# Learned estimates of DFT results

With ML-PBEsol with spin–orbit coupling, we obtain for Co7ReSc7Sn16Zr [Pca21, No. 29] a resistivity ρ at 300 K of 88 μΩ-cm. Calculations on CeGe3Ti [P63/mmc, No. 194] with ML-DFT (PBEsol) yield a resistivity ρ at 300 K of 55 μΩ-cm. Calculations on La3Ni16Si10 [R3m, No. 160] with ML-r2SCAN meta-GGA yield a resistivity ρ at 300 K of 68 μΩ-cm. Calculations on In3Sb3SnTe [Cmmm, No. 65] with ML-DFT (PBEsol) yield a resistivity ρ at 300 K of 28.8 μΩ-cm. With ML-r2SCAN meta-GGA, we obtain for Bi3Rh [Pnma, No. 62] a resistivity ρ at 300 K of 92 μΩ-cm. Calculations on BaGa15La3Nb2Pd2 [Amm2, No. 38] with ML-r2SCAN meta-GGA yield a resistivity ρ at 300 K of 64 μΩ-cm. With ML-PBEsol with spin–orbit coupling, we obtain for La2Ni2Cd [Cmmm] a resistivity ρ at 300 K of 42.9 μΩ-cm. With ML-r2SCAN meta-GGA, we obtain for NiP2Ti [P4/nmm, No. 129] a resistivity ρ at 300 K of 28.2 μΩ-cm. With ML-PBEsol with spin–orbit coupling, we obtain for Hf9Ta3Ti [P-3m1, No. 164] a resistivity ρ at 300 K of 110 μΩ-cm. With ML-r2SCAN meta-GGA, we obtain for As5CuSeTe3 [P-42m, No. 111] a resistivity ρ at 300 K of 61 μΩ-cm. Calculations on Hf2Ru3Y [P-3m1, No. 164] with ML-r2SCAN meta-GGA yield a resistivity ρ at 300 K of 4.7 μΩ-cm. With ML-r2SCAN meta-GGA, we obtain for La5Ru2Zn [I4/mcm, No. 140] a resistivity ρ at 300 K of 199 μΩ-cm. Calculations on BErNi4 [P6/mmm, No. 191] with ML-r2SCAN meta-GGA yield a resistivity ρ at 300 K of 17.7 μΩ-cm. Calculations on Y2ReZrNi2 [P-4m2] with ML-DFT (PBEsol) yield a resistivity ρ at 300 K of 48 μΩ-cm. Calculations on scandium(II) oxide [Fm-3m, No. 225] with ML-r2SCAN meta-GGA yield a resistivity ρ at 300 K of 26.7 μΩ-cm. Calculations on Ge7Ru13Ti8 [P4/nmm, No. 129] with ML-PBEsol with spin–orbit coupling yield a resistivity ρ at 300 K of 45.9 μΩ-cm. Calculations on Al14Co6Rh6Sc3 [I4/mmm, No. 139] with ML-r2SCAN meta-GGA yield a resistivity ρ at 300 K of 20.8 μΩ-cm. Calculations on Al4Co3DyPtZn8 [P-3m1, No. 164] with ML-r2SCAN meta-GGA yield a resistivity ρ at 300 K of 26.0 μΩ-cm. Calculations on DyNiSn4 [Cmmm, No. 65] with ML-r2SCAN meta-GGA yield a resistivity ρ at 300 K of 23.7 μΩ-cm. With ML-r2SCAN meta-GGA, we obtain for TePd6Se7 [Cmmm] a resistivity ρ at 300 K of 64 μΩ-cm. Calculations on InPt2Y2 [P4/mbm, No. 127] with ML-PBEsol with spin–orbit coupling yield a resistivity ρ at 300 K of 37.4 μΩ-cm. With ML-DFT (PBEsol), we obtain for N5ScTi4 [I4/m, No. 87] a resistivity ρ at 300 K of 16.1 μΩ-cm. With ML-DFT (PBEsol), we obtain for BiMnTi2 [P4/mmm, No. 123] a resistivity ρ at 300 K of 42.8 μΩ-cm. Calculations on Sc3Zn2In3 [F222] with ML-r2SCAN meta-GGA yield a resistivity ρ at 300 K of 37.0 μΩ-cm. Calculations on Al4NiTc [Pmc21, No. 26] with ML-r2SCAN meta-GGA yield a resistivity ρ at 300 K of 31.6 μΩ-cm. With ML-DFT (PBEsol), we obtain for barium rhodate [Pm-3m, No. 221] a resistivity ρ at 300 K of 43.8 μΩ-cm. Calculations on AlC2N2ScZr5 [P-31m, No. 162] with ML-DFT (PBEsol) yield a resistivity ρ at 300 K of 40.9 μΩ-cm. With ML-PBEsol with spin–orbit coupling, we obtain for Ag24FeP7Te32 [P1] a resistivity ρ at 300 K of 149 μΩ-cm. Calculations on CaPdSn2 [Cmcm, No. 63] with ML-DFT (PBEsol) yield a resistivity ρ at 300 K of 20.7 μΩ-cm. With ML-r2SCAN meta-GGA, we obtain for Nb2O10RuTe [P4/nmm, No. 129] a resistivity ρ at 300 K of 45.8 μΩ-cm. Calculations on N2NbSc [Fm-3m, No. 225] with ML-r2SCAN meta-GGA yield a resistivity ρ at 300 K of 28.1 μΩ-cm. With ML-DFT (PBEsol), we obtain for CaO3Sb [Cmcm, No. 63] a resistivity ρ at 300 K of 44.8 μΩ-cm.